Machine-learning estimates for possibly hypothetical materials (not simulated directly).

amorphous 75.9SiO₂-12.7Al₂O₃-7.8La₂O₃-3.6MgO (mol%); an ML model of a learned potential; density: 2.9 g/cm³
orthorhombic CoSe₂P₅ (space group Pbcn, No. 60), native cobalt interstitial; ML-HSE06 hybrid DFT (remark: further charges may be stable); transition level above valence band (+1/0): 0.7 eV
trigonal ordered Mg₀.₅Zn₀.₅Te₀.₅Se₀.₅ (space group P3m1, No. 156); ML-r2SCAN meta-GGA (remark: without LO-TO splitting); highest zone-center phonon frequency: 277 cm-1
orthorhombic La₂Ta₃O₈S₂ (space group Pnnm, No. 58), hydrogen interstitial defect; ML-r2SCAN with HSE06 band edges (remark: further charges may be stable); transition level above valence band (+1/0): 0.7 eV
amorphous Si₀.₆₄La₀.₂₅Ti₀.₁₁O₁.₃₁₈N₀.₃₇₂; ML-HSE06 hybrid DFT (remark: a learned potential made the glass); estimated gap with tail states: 3.7 eV
Nb2MoPd2 (space group P4/mbm), (110) surface; ML-r2SCAN meta-GGA; work function: 4.3 eV
monoclinic Ba₃Co₄Mo₃F₃₁ (space group C2/m, No. 12); ML-r2SCAN+U; hole mass: 31 m_e
monoclinic SrAl₂O₄ (space group P2₁/c, No. 14); ML-r2SCAN+U; formation energy: -3.4 eV/atom
CaP2O6 (space group P-31m), interstitial O; ML-r2SCAN with HSE06 band edges (remark: further charges may be stable); transition level above valence band (+1/0): 1.5 eV
amorphous Si₀.₇₁Ti₀.₁₅Sr₀.₁₄O₁.₄₉₅N₀.₂₄₃; an ML model of a learned potential; density: 2.8 g/cm³
triclinic La₄Zr₃O₁₂ (space group P1, No. 1), titanium replacing zirconium; ML-DD-RSH-CAM (remark: further charges may be stable); transition level above valence band (+1/0): 1.6 eV
cubic PdIr₇ (space group Fm3̄m, No. 225); ML-GGA-PBEsol; phonon-limited resistivity at 300 K: 7 μΩ cm
triclinic Bi₄V₂O₁₁ (space group P1̄, No. 2); ML-G0W0 with spin-orbit coupling; estimated band gap: 3.5 eV
V₂NiSe₄ bilayer; ML-r2SCAN+rVV10 (remark: this method failed a lab check); work of separation: 0.38 J/m²
(112̄0) rhombohedral Tl₃In₃SnBr₈ surface (space group R3̄m, No. 166); ML-r2SCAN+rVV10; ionization energy: 5.3 eV
AlNbW (space group Imma); ML-r2SCAN meta-GGA; formation energy: -0.1 eV/atom
PtS (space group P42/m), Cl on S's site, in the growth that favours it most; ML-r2SCAN with HSE06 band edges (remark: further charges may be stable); formation energy with Fermi level in mid gap: 1.2 eV
R-3m Ba3As2O8(0001) on R-3 ZnSnF6(01-12); ML-r2SCAN+rVV10 with HSE06 band edges; valence offset (film less substrate): 5.1 eV
amorphous SiO2/HfO2 with an oxide layer of 75% Ta and 25% In; ML-r2SCAN meta-GGA (remark: a learned potential made the glass; this method failed a lab check; the HfO2 is largely crystalline); threshold shift: -0.16 V
triclinic C₁₆H₁₄IN₃O₂ (space group P1, No. 1); ML-r2SCAN meta-GGA; electronic permittivity by r2SCAN: 3.1
(0 1 0) orthorhombic CaAu₂Si surface (space group Cmcm, No. 63); ML-RPBE; adsorption energy of H by RPBE: 0.1 eV
amorphous 59SiO₂-41CaO (mol%); ML-r2SCAN with HSE06's shift (remark: a learned potential made the glass; this method failed a lab check); estimated Tauc gap: 6.4 eV
hexagonal Nb₃TiN₅ (space group P6₃/mmc, No. 194); ML-r2SCAN meta-GGA; formation energy: -1.3 eV/atom
cubic Cd₄AlPTe₄ (space group F4̄3m, No. 216); ML-r2SCAN+rVV10; mean lattice thermal conductivity with one isotope of each element at 300 K by the Boltzmann equation in r2SCAN: 4 W/(m K)
monoclinic Mn₂Te₁₈Ir₃Pt₄ (space group C2/m, No. 12); ML-r2SCAN meta-GGA; phonon-limited resistivity at 300 K: 90 μΩ cm
Ge/AlGaAs (Al content 18.75%) heterostructure, strained to GaAs (001); ML-HSE06 + spin-orbit coupling (remark: this method failed a lab check); electron barrier from the first layer into the second: 0.1 eV
KLu3(SO4)2(OH)6 (space group R-3m); ML-r2SCAN+U and HSE06; static dielectric constant: 8
amorphous 75SiO₂-15MgO-10ZrO₂ (mol%); ML-r2SCAN+rVV10 (remark: a learned potential made the glass); Young's modulus: 73 GPa
tetragonal YRuGa₅ (space group P4/mmm, No. 123); ML-r2SCAN meta-GGA; formation energy: -0.5 eV/atom
Ba₀.₅Pb₀.₅Hf₀.₂₅Sn₀.₇₅O₃/PbTiO₃ heterostructure, strained to Ba₀.₅Sr₀.₅TiO₃ (001); an ML model of a dielectric-dependent hybrid + spin-orbit coupling (remark: this method failed a lab check); electron barrier from the first layer into the second: -0.9 eV
MgCdB24C4 (space group Imm2), (010) surface; ML-r2SCAN meta-GGA; adsorption energy of HCOO by r2SCAN: -3.2 eV
ZnS₀.₀₆₂₅Se₀.₈₇₅Te₀.₀₆₂₅/ZnMgS (Zn content 6.25%) heterostructure, strained to GaAs (001); ML-HSE06 + spin-orbit coupling (remark: this method failed a lab check); hole barrier from the first layer into the second: 1.7 eV